Estimates for ideal, clean interfaces

Within surrogate r2SCAN+rVV10, Tl(0001) on top of rutile-type SnO₂(100) (remark: this method failed a lab check: a work of adhesion's change between two substrates) is found to have a work of separation W_sep of 0.8 J m⁻². Within surrogate r2SCAN+rVV10, P6/mmm TiB2(0001) on Fm-3m Cs2TeBr6(111) (remark: this method failed a lab check: work of separation) is found to have a work of separation W_sep of 2.1 J m⁻². Within surrogate r2SCAN+rVV10, bcc W(110) on ZrSi₂(001) is found to have a work of separation W_sep of 4.2 J m⁻². Cmcm Nb2B3(010) on P63/mmc La(0001) was studied in surrogate r2SCAN+rVV10, where its work of separation W_sep equals 3 J m⁻². R-3m RbErO2(0001) on Fm-3m SnF3(111) was studied in surrogate r2SCAN+rVV10, where its work of separation W_sep equals 0.8 J m⁻². Within surrogate r2SCAN+rVV10, Au(100) on Fe₃Al₂Si₄(010) is found to have a work of separation W_sep of 3.2 J m⁻². Within surrogate r2SCAN+rVV10, TaSe₃(102̄) on AlB2-type YSi₂(112̄0) is found to have a work of separation W_sep of 0.8 J m⁻². Within surrogate r2SCAN+rVV10, Pm(0001) on Nb(100) is found to have a work of separation W_sep of 3 J m⁻². TiSi(110) on TaP(103) was studied in surrogate r2SCAN+rVV10, where its work of separation W_sep equals 2.6 J m⁻². Au(001) on top of CuAl2-type Mo₂B(101) was studied in surrogate r2SCAN+rVV10 (remark: this method has passed no lab check, and failed one on pairs that react), where its work of separation W_sep equals 3.4 J m⁻². Th₂N₂Te(101) on tetragonal BaTiO₃(100) was studied in surrogate r2SCAN+rVV10, where its work of separation W_sep equals 2 J m⁻². CuAu(101) on top of Sr-terminated orthorhombic perovskite-type SrHfO₃(010) was studied in surrogate r2SCAN+rVV10 (remark: this method failed a lab check: a work of adhesion's change between two substrates), where its work of separation W_sep equals 0.9 J m⁻².